Estimated by a model fitted to DFT

| crystal | theory | remark | work of separation [J/m²] |
|---|---|---|---|
| Zr3O(10-11)/silver(110) interface | ML-r2SCAN+rVV10 | - | 2.53 |
| nickel monoaluminide (110) deposited on baryte-structured barium sulfate (100) | ML-r2SCAN+rVV10 | this method failed a lab check: a work of adhesion's change between two substrates | 0.49 |